Estimated by a model fitted to DFT

We ran estimated HSE06 on nitrogen hopping between interstitial positions in 4H-silicon carbide (1+ charge state) and found that its migration barrier is 2.63 eV.